Machine-learning estimates, not calculations

Within estimated r2SCAN+rVV10, α-W(111) on cubic Ca(100) is found to have a work of separation W_sep of 2.53 J m-2. tetragonal Ba2CaWO6(110) on cubic AlSb(100) was studied in estimated r2SCAN+rVV10, where its work of separation W_sep equals 1.81 J m-2. TaN(10-11) (P-6m2) on trigonal SrZn2P2(10-11) was studied in estimated r2SCAN+rVV10 (remark: this method failed a lab check: work of separation), where its work of separation W_sep equals 2.34 J m-2. Within estimated r2SCAN+rVV10, hexagonal Nb4AlC3(0001) on orthorhombic SrGa2Te4(010) (remark: this method failed a lab check: work of separation) is found to have a work of separation W_sep of 1.41 J m-2.